Estimates, from a fitted model

# ML-estimated forbidden gap [electronvolts]; ML-estimated Debye temperature θ_D [kelvin]
AlC12: 2.23 1037
Pr2CoPO6: 2.52 442
Ce₁.₈₄La₀.₁₆NCl₃: 3.22 256
K₂ZnGeS₄: 3.44 249
Na0.5Cs0.5Cl: 7.88 196
RbYbNiWO₆: 3.10 344
Ag₀.₀₄Cu₀.₉₆Br₂: 1.46 142
NdSc₆InSe₆S₆: 1.39 293
Bi₂SI₁.₉₆Br₀.₀₄O₁₁: 3.75 230
NaB₆NbCu₃O₁₅: 2.57 507
BaNiTeO: 0.53 199
Ag₂SrSnS₁.₂O₂.₈: 1.88 249
CsLiTe: 3.06 159
P0.7As0.3: 0.18 272
rhombohedral ZnGaPS (No. 160): 2.65 382
Ca₂BeP₂: 1.82 451
KCr₃CdTe₃Se₃: 0.72 187
RbLaV₂O₇: 3.03 291
KYSe2: 3.27 256
H₄C₆.₉₃N₀.₀₇Cl: 1.92 268
I-43d La2Cd0.99Zn0.01S4: 2.60 252
Li₀.₈Zn₀.₂₅Ge₁.₇₅Ga₀.₂N₃: 3.56 614
BaGa₂Te₄: 1.41 167
PCN3: 4.94 437
NaLa3O5: 4.95 368
tetragonal SrO₄Ca₂ (No. 139): 4.35 466
In₂SnSe₄: 1.15 191
Dy0.95Tm0.05CrO3: 3.21 527
Ca₀.₉₉Ba₀.₀₁S: 4.54 433
La₄S₃O₄: 2.79 324
Cs₂NaTbCl₆: 6.86 190
Al₀.₂₅Ga₀.₇₅P: 2.34 454